The numbers that follow are not calculations or measurements: all are machine-learned estimates of what the specified method would give. Some random noise has been added.

Estimated interface segregation energy (referenced to the dopant inside the semiconductor, negative if the best interface site attracts it) for one Mo atom in an interstitial position at the buried interface of SiO1.22N0.52-covered Si (100) (remark: an idealized interface; a learned potential made the glass) (ML-r²SCAN): 0.4 eV.
This section concerns interstitial Li at the interface that Ge (100) forms with LaSi2 (remark: an idealized interface), whose energy of segregation (dopant at the optimal interface site minus dopant in the semiconductor) in ML-r²SCAN is -0.9 eV.
For reference, the ML-r²SCAN bulk-to-interface transfer energy (dopant energy at the best interface site minus that in the semiconductor) for interstitial Ag in the interfacial region of Tm0.7Al0.3O0.91N0.39/SiGe3 (001) (remark: an idealized interface; a learned potential made the glass) is about -1.8 eV.
Here the segregation energy per atom (most stable interface position minus a position inside the semiconductor) for an interface between Be5Au (relaxed from COD 1510596) and Si (100) containing Mn at an interstitial site (remark: an idealized interface) is given by ML-r²SCAN as -1.7 eV.
With the ML-r²SCAN functional, the bulk-to-interface segregation energy for Al at an interstitial site at the boundary between Si (111) and a film of Mo3Ge (A15) (remark: an idealized interface) works out to -2.0 eV.
For the segregation energy for the W2B/Ge (110) interface with In substituting for Ge (remark: an idealized interface), the ML-r²SCAN value is -1.0 eV.
For reference, the ML-r²SCAN segregation energy (best interface site versus semiconductor bulk, negative values favour pile-up) for B on a host lattice site in the interfacial region of Ti3Cu4 (relaxed from COD 1525233)/Si (100) (remark: an idealized interface) is about -1.2 eV.
The short answer is that the ML-r²SCAN best-site segregation energy for Mg occupying one Si site located at the SiGe (100)/ReSi boundary (remark: an idealized interface) is about -2.1 eV.
Based on ML-r²SCAN, the interfacial segregation energy for interstitial Li in the interfacial region of Y2C (relaxed from COD 1531888)/Si (100) (remark: an idealized interface) is estimated at -0.4 eV.
In this work, the bulk-to-interface segregation energy for Zn occupying one Ge site sitting between the PdSi film and the Ge (111) surface (remark: an idealized interface) at the ML-r²SCAN level is -0.9 eV.
Note that the ML-r²SCAN segregation energy (negative when the best interface site is more stable than a site inside the semiconductor) for the Ti interstitial at the buried interface of TaRh3-covered Ge (110) (remark: an idealized interface) is about -3.1 eV.
Turning to B on a host lattice site at the interface that Si (110) forms with V3Sn (relaxed from COD 1540204) (remark: an idealized interface), the ML-r²SCAN interface segregation energy amounts to about -1.2 eV.
Q: What is the ML-r²SCAN best-site segregation energy (interface minus semiconductor interior) for an interface between Ti2Pd3 and SiGe (110) containing substitutional Te (remark: an idealized interface)? A: -1.8 eV.
Going by ML-r²SCAN, the bulk-to-interface transfer energy (dopant energy at the best interface site minus that in the semiconductor) for the Zn/Si (111) interface with one Fe atom in an interstitial position (remark: an idealized interface) should be -2.2 eV.
Density functional theory with ML-r²SCAN puts the interface segregation energy (referenced to the dopant inside the semiconductor, negative if the best interface site attracts it) for one S atom in place of a host Ge atom at the boundary between Ge (100) and a film of Sc5Si3 (remark: an idealized interface) at -4.5 eV.
For an interface between La and Si (111) containing substitutional Be (remark: an idealized interface), the segregation energy per atom (most stable interface position minus a position inside the semiconductor) at the ML-r²SCAN level of theory is -2.0 eV.
